Q: What does ML-r2SCAN give for amorphous 33.3La2O3-54.7SiO2-12MgO (mol%) (remark: a learned potential made the glass)?
A: The static dielectric constant is 15.1.

Q: What does ML-PBE0 give for ScDyCaO4 (Pnma) (remark: 4f levels left out)?
A: The estimated band gap is 6.01 eV.

Task: estimate the ML-r2SCAN result for Ta3Ga on amorphous SiO2 (remark: a learned potential made the glass).
Answer: unrelaxed work of separation 1.15 J/m²

Task: estimate the ML-r2SCAN+rVV10 result for AlGaMgSe4 (I-4) (300 K).
Answer: isotopically pure lattice thermal conductivity 7.7 W/(m K)

Task: estimate the ML-r2SCAN with HSE06's shift result for amorphous H70Hf30 oxide (remark: a learned potential made the glass; this method failed a lab check).
Answer: estimated Tauc gap 5.60 eV

Task: estimate the ML-PBEsol result for the (103) surface of CaNi2Ga2B (P4/mmm).
Answer: work function 3.98 eV

Q: What does ML-r2SCAN give for crystalline Mo3AlC4 on amorphous Al2O3 (remark: a learned potential made the glass; this method failed a lab check)?
A: The effective work function is 3.92 eV.

Task: estimate the ML-HSE06 result for Ag vacancy in Sr2Mg4Ga3Ag3Se12 (P-1) (remark: further charges may be stable).
Answer: transition level above valence band (0/-1) 0.16 eV

Task: estimate the ML-r2SCAN+rVV10 result for SnHgCu2Te2Se2 (C2) (remark: without LO-TO splitting).
Answer: highest zone-center phonon 214 cm-1

Q: What does ML-r2SCAN+rVV10 give for C18H12FNO3 (P-1)?
A: The electron effective mass is 7.7 m_e.

Task: estimate the ML-r2SCAN result for AlRuCoMn (F-43m).
Answer: bulk modulus 186 GPa

Q: What does ML-r2SCAN give for GaTaAs(001) (P4/nmm)?
A: The work function is 5.02 eV.